Learned estimates of DFT results for materials that may not exist (not first-principles results):

When Ia-3 In2O3(110)/P-43m Cu3VS4(110) is calculated with ML-r²SCAN+rVV10 with HSE06 band edges, the valence band lineup (film measured from the substrate) is -1.91 eV.
We ran ML-r²SCAN on Cs2K2IrO4 (C2/m) and found that its electronic dielectric constant is 3.71.
When the (101) facet of chromium disilicide (CrSi2) (Fddd) is calculated with ML-r²SCAN, the surface energy is 2.09 J m⁻².
When ordered Mo0.5W0.5S2F2 (R3c) is calculated with ML-r²SCAN+rVV10, the bulk elastic modulus is 25.3 GPa.